Q: What does ML-r²SCAN give for a dilute Ga solute in Al in Fm-3m?
A: The solution energy referenced to the solute's elemental chemical potential is 0.3 eV.

Task: estimate the ML-r²SCAN result for an isolated Ru solute atom in α-Cr.
Answer: solution energy referenced to the solute's elemental chemical potential 0.4 eV

Q: What does ML-r²SCAN give for an isolated Zn solute atom in face-centered cubic Au?
A: The solution energy referenced to the solute's elemental chemical potential is -0.5 eV.

Task: estimate the ML-r²SCAN result for an isolated Nb solute atom in fcc Pd.
Answer: solution energy referenced to the solute's elemental chemical potential -2.6 eV